Estimated by a model fitted to DFT

ML-r2SCAN+rVV10 predicts that Fm-3m Au(100) on Fm-3m AcH2(110) has a separation work of 1.99 J m-2.
ML-r2SCAN+rVV10 predicts that a film of cubic InAs(110) on orthorhombic RbO(011) has a separation work of 0.26 J m-2.
ML-r2SCAN+rVV10 predicts that a film of face-centered cubic Au(111) on cubic AlP(100) (remark: this method failed a lab check: work of separation) has a separation work of 1.8 J m-2.
ML-r2SCAN+rVV10 predicts that a film of trigonal PtSe2(0001) on trigonal Sb2Te(0001) has a separation work of 0.34 J m-2.